Calculated results with some random noise added

Compound & System & Method & Binding energy for E_F = E_v + E_g/2 (energy released on pairing) [eV] \\
\hline
monoclinic hafnium(IV) oxide & Al-In pair (Al_Hf–In_Hf) & approximate hybrid DFT (HSE06) & -0.24 \\